# Neural-network predictions for known or invented materials (not first-principles results)

1. R-3m NaInSe2(10-14) on Fm-3m Cs2PtCl6(111): ML-r²SCAN+rVV10 with HSE06 band edges Ev(NaInSe2) - Ev(Cs2PtCl6) 2.0 eV